Surrogate-model predictions

When the complex formed by a C atom occupying a Ca lattice site and a N interstitial defect (C_Ca–N_i) in fluorite calcium difluoride is calculated with ML-hybrid DFT (HSE06) (remark: shallow levels aren't counted), the (+/-) transition level above the valence band is 5.6 eV.

We ran estimated hybrid DFT (HSE06) on Ga on C's site next to interstitial Li in C (Fd-3m) (remark: shallow levels aren't counted) and found that its (+/0) donor level above the valence band is 0.24 eV.

We ran estimated hybrid DFT (HSE06) on In on Hf's site next to interstitial Na in monoclinic HfO2 (P21/c) (remark: shallow levels aren't counted) and found that its (+/0) donor level below the conduction band is 5.36 eV.

When the complex formed by a Ni atom occupying a Mo lattice site and an Y atom occupying a Mo lattice site (Ni_Mo–Y_Mo) in 2H-moly disulfide is calculated with ML-hybrid DFT (HSE06) (remark: shallow levels aren't counted), the (-/2-) double acceptor level above the valence band is 0.63 eV.

We ran estimated hybrid DFT (HSE06) on the complex formed by substitutional In and a N interstitial defect (In_Ge–N_i) in diamond-cubic germanium (Fd-3m, #227) and found that its complex binding energy for neutral defects (isolated defects minus complex) is 1.02 eV.

We ran estimated DFT (r2SCAN) on Ru migration by the interstitial mechanism in LiTaO3 (R3c) (rhombohedral, charge +2) and found that its migration barrier is 2.52 eV.

We ran ML-estimated hybrid DFT (HSE06) on the complex formed by a F atom occupying an O lattice site and a Zn atom occupying an Al lattice site (F_O–Zn_Al) in rhombohedral perovskite lanthanum aluminium oxide (remark: shallow levels aren't counted) and found that its (+/0) donor level below the conduction band is 4.84 eV.

We ran ML-hybrid DFT (HSE06) on Y on In's site next to a vacancy of In in zinc-blende InP (F-43m) (remark: shallow levels aren't counted) and found that its (0/-) acceptor level below the conduction band is 0.74 eV.

When interstitial Co next to interstitial Cu in diamond cubic Si (Fd-3m) is calculated with surrogate hybrid DFT (HSE06), the complex binding energy for neutral defects (isolated defects minus complex) is 0.64 eV.

When Ni_i diffusion in bixbyite yttrium sesquioxide (Ia-3, #206) (singly positive) is calculated with estimated hybrid DFT (HSE06), the migration barrier is 0.86 eV.

When the complex formed by a C atom occupying a N lattice site and a La atom occupying a Ga lattice site (C_N–La_Ga) in hexagonal gallium mononitride is calculated with ML-hybrid DFT (HSE06), the complex binding energy for (C_N-La_Ga)^0 from C_N^0 + La_Ga^0 (isolated defects minus complex) is 0.41 eV.

When C on O's site next to interstitial Li in alpha-quartz SiO2 (P3221) is calculated with surrogate hybrid DFT (HSE06), the complex binding energy for Fermi level at the valence band maximum (isolated defects minus complex) is -1.64 eV.

We ran ML-hybrid DFT (HSE06) on the complex formed by a Be atom occupying a Ga lattice site and a Sn atom occupying a Ga lattice site (Be_Ga–Sn_Ga) in 3C-gallium monophosphide and found that its complex binding energy for Fermi level in the middle of the gap (isolated defects minus complex) is 0.39 eV.

When the complex formed by a C atom occupying an As lattice site and a Fe atom occupying an In lattice site (C_As–Fe_In) in CuAu-type In0.5Ga0.5As (ordered alloy structure) is calculated with ML-hybrid DFT (HSE06) (remark: shallow levels aren't counted), the (0/-) acceptor level above the valence band is 0.03 eV.

We ran estimated hybrid DFT (HSE06) on C migration by the vacancy mechanism in In2O3 (Ia-3) (bixbyite, on O's site, paired with a vacancy of O, charge +2) and found that its migration barrier is 1.95 eV.

We ran ML-hybrid DFT (HSE06) on the complex formed by a Mg atom occupying a Si lattice site and a S atom occupying a Si lattice site (Mg_Si–S_Si) in 4H-carborundum (P6_3mc, #186) and found that its complex binding energy for Fermi level at the valence band maximum (isolated defects minus complex) is 0.37 eV.